tetragonal InGaSb2(100) [zincblende (110)]/orthorhombic La3TaO7(001)
functional: ML-r2SCAN+rVV10 with HSE06 band edges
valence band offset ΔEv (positive if lower in the substrate): 3.06 eV

orthorhombic CuCr3Nb3Mn4 [No. 65], Mn–Cu exchange defect, charge: 0
functional: ML-DFT (r2SCAN)
formation energy of a close antisite pair: -0.14 eV